| formula | symmetry | theory | transverse speed of sound [km s⁻¹] |
|---|---|---|---|
| Os$_{2}$AgIn$_{2}$La$_{4}$Ba$_{3}$ | No. 99 | ML-DFT-r2SCAN | 1.49 |